Estimated by a model fitted to DFT

compound & functional & remark & W$_{sep}$ [J/m²] \\
\hline
Ir$_{2}$P(100)/Cu$_{2}$CdGeSe$_{4}$(001) & ML-predicted r²SCAN+rVV10 & this method failed a lab check: work of separation & 2.06 \\